formula	space group	functional	mean longitudinal polar phonon [meV]
calcium gallate (CaGa2O4)	No. 115	ML-DFT-r2SCAN	58.1
BeAs	Pbca	ML-DFT-r2SCAN	55.0
rubidium samarium oxide (RbSmO2)	No. 166	ML-DFT-r2SCAN	56.5
magnesium hafnium telluride (Mg2HfTe4)	No. 65	ML-r²SCAN+rVV10 and r²SCAN	23.4
Cd4As6ON12	No. 217	ML-DFT-r2SCAN	60.8
Bi4O3Se3	R3m	ML-r²SCAN+rVV10 and r²SCAN	30.2
Be7Cd7In4S17	P63/m	ML-DFT-r2SCAN	29.9
AsO2F	Cc	ML-DFT-r2SCAN	69.6